Estimates from a network trained on simulations for possibly hypothetical materials

Calculations on Mg2Au4InGa3 (space group P-4m2) with ML-r2SCAN meta-GGA yield a bulk modulus B0 of 88 GPa.
Calculations on Sc3RuC4 on N-terminated diamond(111) with ML-r²SCAN with HSE06 band edges (remark: this method failed a lab check) yield an electron barrier height of 1.58 eV.
With ML-r²SCAN+U, we obtain for HfWO4 (space group I41/amd, #141) an electron effective mass of 1.43 m_e.
With ML-HSE06 hybrid DFT, we obtain for amorphous Se38S62 (remark: a learned potential made the glass) a predicted gap without tail states of 2.83 eV.
With ML-r2SCAN meta-GGA, we obtain for Li2SO4 (lithium sulfate) (space group P63/mcm, #193) a bulk modulus B0 of 60 GPa.
With ML-r2SCAN meta-GGA, we obtain for the (3 0 1) surface plane of Cd2In3Sn3O12 (space group I213, #199) a γ_surf of 0.84 J m⁻².
With ML-r2SCAN meta-GGA, we obtain for HfZr3Al2 (space group P4332) an E_form of -0.33 eV per atom.
With ML-HSE06 + SOC, we obtain for the junction between Al0.4375In0.5625As and AlAs0.1875P0.25Sb0.5625 grown on CdSe0.6875Te0.3125(001) (remark: this method failed a lab check) an Ec(AlAs0.1875P0.25Sb0.5625) - Ec(Al0.4375In0.5625As) of 0.40 eV.
Calculations on the Ni (100)/1L PdSe2 junction with ML-r²SCAN+rVV10 with HSE06 band edges (remark: this method failed a lab check) yield an electron barrier height of 1.03 eV.
Calculations on the PbBi2Te2S2 bilayer with ML-r²SCAN+rVV10 (remark: this method failed a lab check) yield an interlayer separation energy of 0.291 J m⁻².
With ML-r2SCAN meta-GGA, we obtain for BiGaO3 (space group R-3c, #167) a predicted electronic band gap of 2.95 eV.
With ML-r2SCAN meta-GGA, we obtain for Bi3Sc11 (space group Cmme) a bulk modulus B0 of 64 GPa.
Calculations on CaMg6ZnF16 (space group P63mc, #186) with ML-r²SCAN+U yield a rigidity modulus of 42.6 GPa.
With ML-G0W0 with spin-orbit coupling, we obtain for MgBa7O8 (space group Cm, #8) a predicted electronic band gap of 4.02 eV.
Calculations on YPtSbO6 (space group P312) with ML-r²SCAN, quasi-harmonic to first order yield a r²SCAN orientation-averaged coefficient of linear thermal expansion at 300 K of 4.0 10⁻⁶/K.
Calculations on AgBiCoCl6 (space group P-31c, #163) with ML-r²SCAN+U yield an electron effective mass of 16.4 m_e.